Thanks — so Ni$_4$Zn$_2$Ho$_2$O$_9$ has an ML-estimated elastic constant C12 of 182 gigapascals, right?
Specification: ML-estimated bulk modulus K of ZrTi2GeC2, 180 GPa
Hi all, just a reminder that the ML-estimated bandgap of K$_{0.5}$Na$_{1.5}$PtC$_2$ is 1.7 electron-volts.
Sr$_3$SSe$_2$ has a room-temperature ML-estimated direct band gap of 4.2 eV.
Hg$_3$Rb$_2$Ge$_2$Se$_8$ — ML-estimated band gap energy: 1.92 electron volts
This thesis concerns Zr$_2$N$_2$O, which has an ML-estimated band gap of 3.34 electron-volts.
Among its properties, LiBa2Al(SnN2)4 has an ML-estimated band gap of 2.0 eV.
Note that the room-temperature ML-estimated longitudinal sound speed of S$_3$Bi$_4$Ni$_3$ is 3.27 km/s.
Nominal ML-estimated atomic volume Ω of ScCdSe$_2$Br (No. 12): 26 Å³
ML-estimated bulk modulus of NiIn$_2$ is 110 GPa at RT.
Input parameters for N7Cl2: ML-estimated melting temperature T_m = 97.6 K
What's the ML-estimated band gap of CaB$_2$O$_3$H$_2$? It's 6.1 electron volts.
material=Cr2TeO1.26S4.74, property=ML-estimated elastic constant C12, value=19.2 gigapascals
Take the ML-estimated Debye temperature of LuVSb3 to be 223 kelvin.
In Fe$_{0.96}$Ba$_{0.04}$S the ML-estimated band gap energy is 0.60 eV at room temperature.
Input parameters for RbKAs$_2$H$_2$O$_7$: ML-estimated mean atomic volume = 14.3 Å³